Properties predicted by machine learning (not calculations):

ML-r²SCAN predicts that a (10-10)-oriented surface of Pt3Pu5 in P63/mcm, #193 has a γ_surf of 1.09 J/m2. ML-r²SCAN predicts that Al9Ca2Co2Fe2Ga9 in P6/mmm, #191 has a modulus of rigidity of 65 GPa. ML-HSE06 + SOC predicts that ZnS/Zn0.375Mg0.625S on GaAs(110) (remark: this method failed a lab check) has a VBO (ZnS − Zn0.375Mg0.625S) of 0.65 eV. ML-HSE06 predicts that Cr3Fe3Na2RbS9 in R3m, #160 has an estimated electronic band gap of 1.45 eV. ML-r2SCAN+rVV10 with HSE06 band edges predicts that an orthorhombic scandium(III) sulfide (001)/orthorhombic MgTe2O5(001) junction has a VBO (Sc2S3 − MgTe2O5) of 0.21 eV. ML-r2SCAN+rVV10 predicts that MgO3Pd in R-3, #148 has a mh* of 3.4 mₑ. ML-r2SCAN+rVV10 gives Sn4H6C15Se2S9 in C2, #5 a mh* of 2.41 mₑ. ML-r²SCAN predicts that the a-SiO2/a-HfO2 heterostructure with a ternary oxide interlayer of 75 cation% Y and 25 cation% Al (remark: a learned potential made the glass; this method failed a lab check; the HfO2 is largely crystalline) has a ΔVt of -0.288 V. ML-r2SCAN+rVV10 predicts that rhombohedral calcium cyanamide (01-12) grown on tetragonal tin monoxide (001) (remark: this method failed a lab check) has an interfacial work of separation of 0.26 J/m2. ML-r²SCAN gives LiNaNb2Se4 in P-3m1, #164 a mh* of 0.73 mₑ. ML-r2SCAN+rVV10 gives Ba2SrAl2P4 in C2/m an electron effective mass of 0.36 mₑ. ML-r²SCAN gives AsF6Rb in P-1, #2 a static k value of 4.85. ML-r²SCAN gives GaHg6Li5 in P21/c, #14 an ωp of 5.20 eV. ML-r2SCAN+U gives CeO6TaTe2 in R3, #146 a K0 of 44.5 GPa. ML-r²SCAN predicts that CGa2La4 in I4/mmm, #139 has an estimated electronic band gap of 0.00 eV. ML-r2SCAN+D3 predicts that non-crystalline arsenic-tellurium-selenium (11 at.% As, 66 at.% Te and 23 at.% Se) (remark: a learned potential made the glass) has a formation energy per atom (ΔEf) of 0.09 eV per atom.